Estimated by a model fitted to DFT

Q: What does surrogate r2SCAN+rVV10 give for niobium ditelluride (20-1)/yttrium sesquicarbide (110)?
A: The work per unit area to separate the interface into two free surfaces is 1.7 J m⁻².

Q: What does surrogate r2SCAN+rVV10 give for aluminum(100)/niobium carbide (100)?
A: The work per unit area to separate the interface into two free surfaces is 1.69 J m⁻².

Task: estimate the surrogate r2SCAN+rVV10 result for R-3m LiCoO2(0001) on R-3 CaPdF6(11-20).
Answer: work per unit area to separate the interface into two free surfaces 1.95 J m⁻²

Q: What does surrogate r2SCAN+rVV10 give for phosphorus(010)/lanthanum rhodate (001)?
A: The work per unit area to separate the interface into two free surfaces is 1.27 J m⁻².

Q: What does surrogate r2SCAN+rVV10 give for nickel(001)/tungsten trioxide (010) (remark: this method failed a lab check: a work of adhesion's change between two substrates)?
A: The reversible work per unit area to separate the interface into two free surfaces is 1.11 J m⁻².

Task: estimate the surrogate r2SCAN+rVV10 result for copper(111)/O-terminated PtCoO2(0001) (remark: this method has passed no lab check, and failed one on pairs that react).
Answer: reversible work per unit area to separate the interface into two free surfaces 2.96 J m⁻²

Task: estimate the surrogate r2SCAN+rVV10 result for niobium(100)/Pd3S(111).
Answer: work per unit area to separate the interface into two free surfaces 4.82 J m⁻²

Task: estimate the surrogate r2SCAN+rVV10 result for gold(111)/ditantalum silicide (101) (remark: this method has passed no lab check, and failed one on pairs that react).
Answer: reversible work per unit area to separate the interface into two free surfaces 2.99 J m⁻²